Estimated by a model fitted to DFT

With ML-r2SCAN+rVV10, we obtain for Zr (0001) deposited on tetragonal zirconia-type HfO2 (001) (remark: this method failed a lab check: a work of adhesion's change between two substrates) a work of separation of 2.42 J/m².
With ML-r2SCAN+rVV10, we obtain for a Hf5Al3N (0001)/Ti2O (0001) junction a work of separation of 4.28 J/m².
Calculations on a V2AlC (0001)/cubic CuI (100) junction with ML-r2SCAN+rVV10 (remark: this method failed a lab check: work of separation) yield a work of separation of 2.06 J/m².
Calculations on CuZn (110) deposited on Y2SiO5 (−111) with ML-r2SCAN+rVV10 (remark: this method failed a lab check: a work of adhesion's change between two substrates) yield a work of separation of 0.98 J/m².
With ML-r2SCAN+rVV10, we obtain for a CuGaSe2 (101)/BeSiN2 (010) junction a work of separation of 1.09 J/m².
With ML-r2SCAN+rVV10, we obtain for Cmcm SrSn(010) on P21/m NbSe3(001) a work of separation of 1.13 J/m².
With ML-r2SCAN+rVV10, we obtain for a TlBr (100)/Cs2TeBr6 (100) junction a work of separation of 0.2 J/m².
Calculations on a MnO2 (110)/Ba2BiSbO6 (11-20) junction with ML-r2SCAN+rVV10 yield a work of separation of 1.4 J/m².